ML-r²SCAN with hybrid band edges predicts that the a-Ti0.6Al0.4O1.31N0.33/tungsten diselenide monolayer heterojunction (remark: a learned potential made the glass; this method failed a lab check) has an electron barrier of -0.02 eV.

ML-r²SCAN with hybrid band edges gives the a-Ta0.7Zr0.3O2.35/gallium nitride heterojunction (remark: a learned potential made the glass; this method failed a lab check) an electron barrier of 1.31 eV.

ML-r²SCAN with hybrid band edges, after melting in r²SCAN predicts that the a-Sc2O3/InAlAs2 heterojunction (remark: this method failed a lab check) has an electron barrier of 1.75 eV.

ML-r²SCAN with hybrid band edges gives the a-B0.6In0.4O1.5/tungsten disulfide monolayer heterojunction (remark: a learned potential made the glass; this method failed a lab check) an electron barrier of 0.22 eV.

ML-r²SCAN with hybrid band edges predicts that the a-Hf0.9Ti0.1O1.45N0.36/tungsten disulfide monolayer heterojunction (remark: a learned potential made the glass; this method failed a lab check) has an electron barrier of 1.34 eV.

ML-r²SCAN with hybrid band edges gives amorphous HfSiO4 on monolayer WS2 (remark: a learned potential made the glass; this method failed a lab check) an electron barrier of 2.12 eV.

ML-r²SCAN with hybrid band edges predicts that the a-ZrSnO4/gallium nitride heterojunction (remark: a learned potential made the glass; this method failed a lab check) has an electron barrier of -0.01 eV.

ML-r²SCAN with hybrid band edges predicts that the a-Ca0.6Si0.4O1.02N0.25/indium arsenide heterojunction (remark: a learned potential made the glass; this method failed a lab check) has an electron barrier of 3.44 eV.